| crystal | method | remark | formation energy [eV/atom] |
|---|---|---|---|
| amorphous In0.73Ge0.12Zn0.1Sn0.05O1.535 | ML-r2SCAN+rVV10 | a learned potential made the glass | -1.76 |
| amorphous Zr0.69Ta0.24Si0.07O2.12 | ML-r2SCAN+rVV10 | a learned potential made the glass | -3.45 |
| amorphous Ti0.23Si0.23Te0.4S0.14 | ML-r2SCAN+rVV10 | a learned potential made the glass | -0.42 |
| amorphous Y48Si52 at 2.506 g/cm³ | ML-r2SCAN+rVV10 | a learned potential made the glass | -0.56 |